Approximate values from a learned model for real and hypothetical materials (not calculations):

[ML-r2SCAN+U] K2FeGe3O9 [P-1]: bulk modulus = 60 GPa
[ML-r2SCAN meta-GGA] AcPtTl [No. 62]: bulk modulus = 77 GPa